Machine-learning estimates, not calculations

formula & functional & remark & work of separation [J/m²] \\
\hline
P6/mmm ScB2(0001) on I-43d Y2C3(110) & ML-predicted r2SCAN+rVV10 & - & 3.75 \\
orthorhombic ZrGe$_2$ (010) grown on pyrite-type PdAs$_2$ (100) & ML-predicted r2SCAN+rVV10 & - & 2.36 \\
cubic YPd$_3$ (110) grown on monoclinic Ta$_2$Se$_3$ (10$\bar{1}$) & ML-predicted r2SCAN+rVV10 & - & 1.55 \\
tetragonal ZrO$_2$ (001) grown on cubic KMgF$_3$ (100) & ML-predicted r2SCAN+rVV10 & - & 0.86 \\
bcc Mo (110) grown on monoclinic SrBi$_2$O$_4$ (100) & ML-predicted r2SCAN+rVV10 & this method failed a lab check: work of separation & 1.22 \\
cubic InP (111)A grown on orthorhombic BaCu$_2$Se$_2$ (101) & ML-predicted r2SCAN+rVV10 & - & 1.32 \\
fcc Cu (100) grown on cubic CdTe (110) & ML-predicted r2SCAN+rVV10 & this method failed a lab check: work of separation & 1.23 \\
Sb (0001) coating on LiGaO$_2$ (100) & ML-predicted r2SCAN+rVV10 & this method failed a lab check: a work of adhesion's change between two substrates & 0.73 \\
trigonal Ni$_2$In$_3$ (01$\bar{1}$1) grown on trigonal Ti$_2$O (01$\bar{1}$1) & ML-predicted r2SCAN+rVV10 & - & 2.27 \\
monoclinic NbTe$_2$ (10$\bar{1}$) grown on tetragonal Ba$_3$SiO$_5$ (001) & ML-predicted r2SCAN+rVV10 & this method failed a lab check: work of separation & 0.66 \\
tetragonal MnIr (112) grown on tetragonal MgF$_2$ (100) & ML-predicted r2SCAN+rVV10 & this method failed a lab check: work of separation & 0.61 \\
Ia-3 Y2O3(110) on P2/c ScTaO4(110) & ML-predicted r2SCAN+rVV10 & - & 2.77 \\
Pnma Co2Si(001) on P-3m1 MgI2(0001) & ML-predicted r2SCAN+rVV10 & this method failed a lab check: work of separation & 0.38 \\
P4/mmm MnIr(112) on I4/mmm Gd2BiO2(001) & ML-predicted r2SCAN+rVV10 & - & 3.09 \\
cubic Ni$_3$Ge (110) grown on cubic AlAs (110) & ML-predicted r2SCAN+rVV10 & this method failed a lab check: work of separation & 2.82 \\
hexagonal LaGa$_2$ (0001) grown on tetragonal HfO$_2$ (100) & ML-predicted r2SCAN+rVV10 & this method failed a lab check: work of separation & 1.82 \\